Compound  Space group  Case  Theory  Remark  Result
NaMgB5O9  P2_1/c, no. 14  Dy substitutional on Na  ML-r2SCAN with HSE06 band edges  further charges may be stable; 4f levels left out  (+1/0) CTL above the VBM 5.74 eV
ScKPdC2  P4_12_12, no. 92  temperature: 300  ML-r²SCAN  -  isotopically pure average lattice thermal conductivity at 300 K (r2SCAN, BTE) 3.9 W/(m·K)